ML-DFT (r2SCAN) gives ScO(OH) [Pmn21] a C12 of 80 GPa.
ML-r2SCAN+rVV10 predicts that SrLaAgTe2S [C222] has a C12 of 30 GPa.
ML-r2SCAN+rVV10 gives K3Os2Br9 [P63/mmc] a C12 of 14 GPa.
ML-DFT (r2SCAN) gives Hf20Cu2C15N3 [Pm-3m] a C12 of 108 GPa.